{"compound": "Cd2 O3 Zn1", "space_group": "Imm2", "method": "ML-DFT (r2SCAN)", "speed of sound (transverse waves) [km s⁻¹]": 1.84}